# Output of a DFT surrogate for known or invented materials (not simulated directly)

Crystal, Symmetry, Method, Conduction-electron spin splitting [meV]
Ni₂Ta₂O₇ (nickel tantalum oxide), P3̄, ML-r²SCAN+SOC, 0.0
K2TiI2Br4, I4/mmm, ML-r²SCAN+SOC, 0.0
CsP₂S₆Sc, Fdd2, ML-r²SCAN+SOC, 0.6
SrNb2O6, C2221, ML-r²SCAN+SOC, 0.2
Li₂CoGaO₄ (lithium cobalt gallium oxide), P1̄, ML-r²SCAN+SOC, 0.0
Cs6Ge2O7, P21/c, ML-r²SCAN+SOC, 0.0
AgInO₈W₂, C2/m, ML-r²SCAN+SOC, 0.0
Ba₃ZrO₅ (barium zirconium oxide), C2/m, ML-r²SCAN+SOC, 0.0
Zr8Se12SO3, Pmn21, ML-r²SCAN+SOC, 0.1
C₆H₆I₂P₂O, P1̄, ML-r²SCAN+SOC, 0.0
AgCaSbTe₃, P2₁/m, ML-r²SCAN+SOC, 0.0
AsLuO₆Sr₂, P2₁/c, ML-r²SCAN+SOC, 0.0
Zn(BF4)2, C2/c, ML-r²SCAN+SOC, 0.0
RbICl2, R-3m, ML-r²SCAN+SOC, 0.0
La₃Rb₄SbSe₈, R3̄m, ML-r²SCAN+SOC, 0.0
H₆O₆Rb₂Zr, P3m1, ML-r²SCAN+SOC, 0.0
BrF₂GeRb, Cm, ML-r²SCAN+SOC, 10.4
CaHgZn₂S₄ (calcium mercury zinc sulfide), Pmma, ML-r²SCAN+SOC, 0.0
Ag₂CdGeS₄, Pna2₁, ML-r²SCAN+SOC, 0.0
GaO₁₂P₄Rb, C2, ML-r²SCAN+SOC, 0.0
CaHgTi₂O₆ (calcium mercury titanium oxide), P4₂/nmc, ML-r²SCAN+SOC, 0.0
CsAgMgSe₂ (cesium silver magnesium selenide), Cmme, ML-r²SCAN+SOC, 0.0
C₁₄H₁₂F₂N₆O₂S, P1̄, ML-r²SCAN+SOC, 0.0
RbCeInS₄ (rubidium cerium indium sulfide), P2₁/m, ML-r²SCAN+SOC, 0.0